Estimated by a model fitted to DFT

Task: estimate the estimated r2SCAN+rVV10 result for P-3m1 Zr5Te6(11-20) on R-3m KTbS2(0001) (remark: this method failed a lab check: work of separation).
Answer: work of separation 0.37 J/m2